Neural-network predictions for real and hypothetical materials (not first-principles results):

| compound | symmetry | theory | ε_2^inter(1 eV) |
|---|---|---|---|
| Sr2Cd4GaRu3 | P-4m2 | ML-r2SCAN meta-GGA | 30.2 |
| tetragonal Au3BaPt4 | P4/mmm | ML-r2SCAN meta-GGA | 31.6 |
| orthorhombic Ag2Fe | Immm | ML-r2SCAN meta-GGA | 26.9 |
| hexagonal Au2Bi3In3Pt | P-62m | ML-r2SCAN meta-GGA | 62 |